Surrogate-model predictions

bixbyite Sc2O3, N interstitial in charge state -1 by surrogate HSE06 => energy barrier for diffusion (excluding formation) 1.64 eV